# Values estimated by a neural network for possibly hypothetical materials (not first-principles results)

At the ML-r2SCAN+rVV10 with HSE06 band edges level, the orthorhombic SrBi2Ta2O9(100)/rhombohedral Al2O3(0001) heterointerface shows a barrier height for holes going from the film to the substrate of 0.05 eV.